formula	symmetry	case	method	remark	E<sub>form</sub> (E<sub>F</sub> at midgap) [eV]
TaYO<sub>4</sub>	C2/c	point defect Pr<sub>Y</sub>, in the growth limit that most favours this defect	ML-r2SCAN with HSE06 band edges	further charges may be stable	0.24